Sb and Ge on each other's sites in trigonal Sn₂Ge₂Sb₅ (P3m1, No. 156) (charge: 0) was studied in ML-r2SCAN+rVV10, where its energy to exchange two nearby atoms equals 0.02 eV.